Estimated by a model fitted to DFT

alpha-quartz SiO2 (P3221), Be on Si's site next to F on O's site
functional: estimated HSE
binding energy (positive if they attract) (Be_Si(-2) + F_O(+1) → Be_Si–F_O(-1)): 4.44 eV